Estimated by a model fitted to DFT

With surrogate r²SCAN+rVV10, we obtain for LiGa(111) (Fd-3m) on an AuSn(10-10) (P63/mmc) substrate a work per unit area to separate the interface into two free surfaces of 1.4 J m-2.

Calculations on copper dialuminide (101) (I4/mcm) on a tantalum monoboride (010) (Cmcm) substrate with surrogate r²SCAN+rVV10 yield a work per unit area to separate the interface into two free surfaces of 4.1 J m-2.

With surrogate r²SCAN+rVV10, we obtain for Pm-3m TiIr3(111) on P6/mmm AlB2(0001) a work per unit area to separate the interface into two free surfaces of 4.8 J m-2.

Calculations on a copper(111)/tantalum hemicarbide (01−11) (anti-CdI2 structure) stack with surrogate r²SCAN+rVV10 (remark: this method has passed no lab check, and failed one on pairs that react) yield a reversible work per unit area to separate the interface into two free surfaces of 3.3 J m-2.

Calculations on tetrapalladium sulfide (110) (P-421c) on a zinc silicon arsenide (100) (I-42d) substrate with surrogate r²SCAN+rVV10 (remark: this method failed a lab check: work of separation) yield a work per unit area to separate the interface into two free surfaces of 2.5 J m-2.

With surrogate r²SCAN+rVV10, we obtain for I41/a BaWO4(001) on Pna21 BiInO3(100) a work per unit area to separate the interface into two free surfaces of 0.9 J m-2.

With surrogate r²SCAN+rVV10, we obtain for P63/mmc Be(10-10) on P-3m1 BaMg2Sb2(10-11) (remark: this method failed a lab check: work of separation) a work per unit area to separate the interface into two free surfaces of 0.9 J m-2.

With surrogate r²SCAN+rVV10, we obtain for Nb5B6(010) (Cmmm) on a LSO(10-1) (C2/c) substrate (remark: this method failed a lab check: work of separation) a work per unit area to separate the interface into two free surfaces of 1.9 J m-2.

With surrogate r²SCAN+rVV10, we obtain for V3Ge(111) (Pm-3n) on a tin(101) (I41/amd) substrate a work per unit area to separate the interface into two free surfaces of 3 J m-2.

With surrogate r²SCAN+rVV10, we obtain for niobium arsenide (001) (I41md) on a boron arsenide (111)A (F-43m) substrate (remark: this method failed a lab check: work of separation) a work per unit area to separate the interface into two free surfaces of 3.5 J m-2.

With surrogate r²SCAN+rVV10, we obtain for Ce(111) on CaMoO4(001) (scheelite structure) (remark: this method failed a lab check: a work of adhesion's change between two substrates) a reversible work per unit area to separate the interface into two free surfaces of 2.2 J m-2.

Calculations on Pmmn Cu3Al(021) on P4/nmm AcOBr(001) with surrogate r²SCAN+rVV10 (remark: this method failed a lab check: work of separation) yield a work per unit area to separate the interface into two free surfaces of 0.3 J m-2.